Estimated by a model fitted to DFT

{"formula": "wurtzite AlN", "case": "1NN complex of the Ti-on-Al substitution with one Fe atom in place of a host Al atom", "xc": "ML-predicted HSE06", "remark": "shallow levels aren't counted", "transition level below conduction band (-1/-2) [eV]": 0.13}
{"formula": "β-Si3N4", "case": "1NN complex of the Al-on-Si substitution with Ga substituting for Si", "xc": "ML-HSE06", "remark": "shallow levels aren't counted", "transition level for 0/-1 relative to the VBM [eV]": 0.65}
{"formula": "ZrO2", "sg": "P42/nmc", "case": "Ni_Zr–V_Zr complex [+2], tetragonal", "xc": "estimated HSE06", "migration barrier [eV]": 3.55}
{"formula": "rutile SnO2", "case": "Fe atom occupying a Sn site paired with substitutional S on the O sublattice", "xc": "surrogate HSE06", "charge-neutral pair binding energy [eV]": 0.37}